Output of a DFT surrogate for known or invented materials (not simulated directly).

Task: estimate the ML-r²SCAN+rVV10 result for amorphous Sb23S13Se64 (remark: a learned potential made the glass).
Answer: mass per unit volume 4.62 g/cm3

Task: estimate the ML-r²SCAN+rVV10 result for a-HfInBOx (Hf:In:B = 74:20:6) (remark: a learned potential made the glass).
Answer: mass per unit volume 8.67 g/cm3

Q: What does ML-r²SCAN+rVV10 give for amorphous Ta68Ba32 oxide (remark: a learned potential made the glass)?
A: The mass per unit volume is 6.99 g/cm3.

Q: What does ML-r²SCAN+rVV10 give for a-HfBaSiAlOx (Hf:Ba:Si:Al = 56:24:17:3) (remark: a learned potential made the glass)?
A: The mass per unit volume is 6.85 g/cm3.

Q: What does ML-r²SCAN+rVV10 give for amorphous aluminum niobium oxide (Nb/(Al+Nb) = 0.07) (remark: a learned potential made the glass)?
A: The mass per unit volume is 3.39 g/cm3.

Task: estimate the ML-r²SCAN+rVV10 result for a-Hf-Ba-O-N (cation ratio Hf:Ba = 90:10, N/(N+O) = 0.41) (remark: a learned potential made the glass).
Answer: mass per unit volume 9.35 g/cm3

Q: What does ML-r²SCAN+rVV10 give for a-Sb–Se–S (47 at.% Sb, 36 at.% Se and 17 at.% S) (remark: a learned potential made the glass)?
A: The mass per unit volume is 5.06 g/cm3.

Task: estimate the ML-r²SCAN+rVV10 result for a-InZnGeOx (In:Zn:Ge = 53:36:11) (remark: a learned potential made the glass).
Answer: mass per unit volume 6.24 g/cm3